Neural-network predictions for possibly hypothetical materials (not calculations).

[ML-r2SCAN] yttrium platinum germanide Y3Pt4Ge6 in No. 11: bulk modulus = 126 GPa
[ML-r2SCAN with hybrid band edges] Y0.8Hf0.2O1.6 gate dielectric on 4H-SiC (remark: a learned potential made the glass; this method failed a lab check): electron barrier = 0.10 eV